Estimated by a model fitted to DFT

beta-Ga2O3 (C2/m), Cd_Ga-Cl_i complex; surrogate HSE06 (remark: shallow levels aren't counted); +1/0 level, VBM-referenced 0.61 eV
tetragonal SrTiO3 (I4/mcm), C on Sr's site next to Hf on Sr's site; surrogate HSE06 (remark: shallow levels aren't counted); 0/-1 level, VBM-referenced 3.24 eV
wurtzite ZnO, substitutional P on the O sublattice next to S on the O site; ML-HSE06 (remark: shallow levels aren't counted); thermodynamic 0/-1 level above the valence band 1.74 eV
wurtzite AlN (P63mc), Cl-on-N substitution adjacent to the Li-on-Al substitution; ML-HSE06 (remark: shallow levels aren't counted); +1/0 level relative to the VBM 0.84 eV
ZrSiO4 (I41/amd), Li substituting for Si next to a Sc_Si substitution; estimated HSE06 (remark: shallow levels aren't counted); thermodynamic charge transition level (+1/0) from the valence band 0.9 eV
litharge-type SnO, first-neighbour pair formed by a single Ta atom replacing Sn and P occupying one Sn site; surrogate HSE06 (remark: shallow levels aren't counted); thermodynamic +2/0 level above the valence band 0.23 eV
diamond cubic Si, Mg_Si-O_i complex; ML-HSE06 (remark: shallow levels aren't counted); -1/-2 level relative to the VBM 1.13 eV
bixbyite In2O3, single P atom replacing In immediately neighbouring Ca at a site normally held by In; ML-predicted HSE06 (remark: shallow levels aren't counted); transition level above valence band (+2/+1) 0.33 eV
4H-SiC, O in place of one C atom paired with a Sc_Si substitution; ML-predicted HSE06 (remark: shallow levels aren't counted); transition level for 0/-1 relative to the VBM 2.76 eV
zinc-blende InP (F-43m), nearest-neighbour pair of interstitial Be and the Si_In substitutional defect; ML-predicted HSE06 (remark: shallow levels aren't counted); transition level above valence band (+3/+1) 0.81 eV
orthorhombic Si2N2O, S on N's site next to a vacancy of Si; estimated HSE06 (remark: shallow levels aren't counted); transition level above valence band (0/-1) 2.57 eV
α-quartz SiO2, C on Si's site next to interstitial Cr; ML-predicted HSE06 (remark: shallow levels aren't counted); ε(-1/-2) above the valence band maximum 7.29 eV